formula, theory, remark, zero-frequency dielectric constant
Ge0.56Pb0.23Al0.21O1.665 glass, ML-r²SCAN, a learned potential made the glass, 9.8
Se82Sn18 glass, ML-r²SCAN, a learned potential made the glass, 10.8
Zr0.75Hf0.16Si0.09O2 glass, ML-r²SCAN, a learned potential made the glass, 21.1
amorphous Si59H20C21 at 2.187 g/cm³, ML-r²SCAN, a learned potential made the glass, 13.1
amorphous In59Ge22Ga15B4 oxide, ML-r²SCAN, a learned potential made the glass, 13.3
Y0.69La0.31O1.5 glass, ML-r²SCAN, a learned potential made the glass, 20.6
Zn0.53Hf0.31Zr0.1In0.06O1.44 glass, ML-r²SCAN, a learned potential made the glass, 17.1
Al0.53Ti0.47O1.735 glass, ML-r²SCAN, a learned potential made the glass, 16.9
amorphous Ti53Si43K4 oxide, ML-r²SCAN, a learned potential made the glass, 10.7
Si0.44Al0.38Ta0.18O1.9 glass, ML-r²SCAN, a learned potential made the glass, 6.54
Ga0.47Sn0.21Ge0.16Si0.16O1.765 glass, ML-r²SCAN, a learned potential made the glass, 10.0
amorphous Ni94Y6 oxide, ML-r²SCAN, a learned potential made the glass, 13.1
amorphous S92W8 at 2.395 g/cm³, ML-r²SCAN, a learned potential made the glass, 7.5
amorphous Nb55Al32Hf13 oxide, ML-r²SCAN, a learned potential made the glass, 16.6
Na19Se81 glass, ML-r²SCAN, a learned potential made the glass, 10.4
Ti0.68Nb0.15Bi0.12Si0.05O2.015 glass, ML-r²SCAN, a learned potential made the glass, 28.5
Al0.48Si0.43Ti0.09O1.76 glass, ML-r²SCAN, a learned potential made the glass, 6.54
non-crystalline W0.38Sn0.31In0.17Ga0.14O2.23, ML-r²SCAN, a learned potential made the glass, 12.3
Y0.61Sc0.2Sr0.19O1.405 glass, ML-r²SCAN, a learned potential made the glass, 17.4
Nb19Se19Te62 glass, ML-r²SCAN, a learned potential made the glass, 25.5
"YSiOxNy glass (Y:Si = 57:43, O:N = 68:32)", ML-r²SCAN, a learned potential made the glass, 14.6
"HfScOxNy glass (Hf:Sc = 64:36, O:N = 71:29)", ML-r²SCAN, a learned potential made the glass, 22.9
amorphous Si61Al33Ni6 oxynitride with 35% N, ML-r²SCAN, a learned potential made the glass, 7.26
Si0.31Ti0.31Zr0.25Hf0.13O2 glass, ML-r²SCAN, a learned potential made the glass, 14.6